# Output of a DFT surrogate for materials that may not exist (not simulated directly)

ML-HSE06 on a learned potential's paths run on NiHfO3 (space group R3c), nickel interstitial migration, ion charge: 2, path: the easiest finished: migration energy ΔE_m = 1.9 eV
ML-r²SCAN+rVV10 run on YOF(01-12) (R-3m)/LaSF(101) (P4/nmm), fit 3 (remark: this method failed a lab check) finished: ideal work of separation = 1.1 J/m²
ML-DFT-r2SCAN run on Nb4FeSb (space group C2/c) finished: B_0 = 163 GPa
ML-r²SCAN+rVV10 with HSE06 band edges run on MgO(100) (Fm-3m)/GdScO3(100) (Pnma) heterointerface (remark: 4f levels left out) finished: valence band offset of MgO with respect to GdScO3 = 0.2 eV
ML-DFT-PBEsol run on Hf4VC3S2 (space group P-3m1), (0001) surface plane finished: WF = 5.0 eV
ML-DFT-r2SCAN run on Hf3Sn on a-HfSiO4, with 7 O/nm² at the interface (remark: a learned potential made the glass; this method failed a lab check) finished: Φ_m,eff = 4.0 eV
ML-r²SCAN, quasi-harmonic to first order run on Ta4Ni3SnRuW3 (space group Pm) finished: mean linear thermal expansion coefficient at room temperature from r2SCAN = 7 10⁻⁶/K
ML-r²SCAN+rVV10 with HSE06 band edges run on monolayer h-BN on CoSi2(111) (remark: this method failed a lab check) finished: n-SBH = 3.8 eV
ML-r²SCAN with HSE06 band edges run on Ca2SiS4 (space group Pnma), Li_Ca (remark: further charges may be stable) finished: (-1/0) defect level above the top of the valence band = 1.1 eV
ML-DFT-r2SCAN run on CuBi2SbS2 (space group I-4m2), (116) surface finished: E_vac − E_VBM = 4.4 eV
ML-r²SCAN with hybrid band edges run on a-Al0.7Sc0.3O1.29N0.14/4H-SiC interface (remark: a learned potential made the glass; this method failed a lab check) finished: conduction band offset of Al0.7Sc0.3O1.29N0.14 with respect to 4H-SiC = 1.0 eV
ML-HSE06 with spin–orbit coupling run on InxAl1−xAs (x = 0.125)/InAs1−xPx (x = 0.125) on AlP(001) (remark: this method failed a lab check) finished: conduction band offset of InAs0.875P0.125 with respect to In0.125Al0.875As = -0.5 eV
ML-DFT-r2SCAN run on Na3CeI6 (space group C2/m) finished: G = 6 GPa
ML-r²SCAN+D3 run on melt-quenched amorphous gallium-germanium-antimony-sulfur (23 at.% Ga, 31 at.% Ge, 11 at.% Sb and 35 at.% S) (remark: a learned potential made the glass) finished: predicted band gap E_g excluding band-tail states = 1.5 eV
ML-r²SCAN+rVV10 run on amorphous Si71P20Sr9 oxide (remark: a learned potential made the glass) finished: formation energy per atom = -2.9 eV/atom
ML-DFT-r2SCAN run on Zr3Pd on a-ZrO2 (remark: a learned potential made the glass; this method failed a lab check) finished: Φ_m,eff = 3.7 eV
ML-DFT-r2SCAN run on SmFeB4 (space group Pbam), (010) surface plane finished: WF = 3.9 eV
ML-r²SCAN+rVV10 run on melt-quenched amorphous germanium-phosphorus-selenium (15 at.% Ge, 40 at.% P and 45 at.% Se) (remark: a learned potential made the glass) finished: mass density = 3.7 g/cm^3
ML-DFT-r2SCAN run on HfTi3TaN5 (space group Imm2) finished: plasma energy = 6.4 eV
ML-DFT-HSE06 run on CsErSiS4 (space group P212121), (010) surface, from the bulk band edges (remark: 4f levels left out) finished: E_vac − E_VBM = 6.6 eV
ML-DFT-r2SCAN run on monoclinic TbNbO4, (11-1) surface plane, from the bulk band edges (remark: 4f levels left out) finished: E_vac − E_VBM = 5.8 eV
ML-r²SCAN+U, with HSE06's ε∞ run on CaLaFeGeO6 (space group Pc) finished: ε_s = 26
ML-r²SCAN+rVV10 run on amorphous Mo80P20 oxynitride with 35% N (remark: a learned potential made the glass) finished: elastic modulus (E) = 101 GPa
ML-DFT-r2SCAN run on CsFrIrF6 (space group P312) finished: effective mass of electrons = 29 m_e
ML-r²SCAN0 run on spinel Lu2CdS4 finished: ε_s = 12
ML-r²SCAN with HSE06 band edges run on LiBeAs (space group P2_1/c), Al_Be (remark: further charges may be stable) finished: (0/+1) defect level above the top of the valence band = 1.5 eV
ML-r²SCAN+rVV10 run on Cs3SiSnAs3 (space group R-3m) finished: hole effective mass = 1.1 m_e
ML-r²SCAN+rVV10 with HSE06 band edges run on CuHg2BSe4 (space group I-42m), Se on B's site, in the growth that favours it most (remark: further charges may be stable) finished: formation energy ΔE_f with the Fermi level at the center of the bandgap = 1.8 eV
ML-r²SCAN+rVV10 run on P-3m1 TiSe2(0001) on P63/mcm Ta5N6(0001) (remark: this method failed a lab check) finished: ideal work of separation = 1.9 J/m²
ML-DFT-r2SCAN run on K2HgGeS4 (space group I-42m), (101) surface plane finished: E_vac − E_VBM = 4.7 eV
ML-r²SCAN+U run on K2Ni(NO3)4 (space group Cc) finished: effective mass of electrons = 16 m_e
ML-r²SCAN+rVV10 run on BaHCl3 (space group Pnna) finished: hole effective mass = 3.0 m_e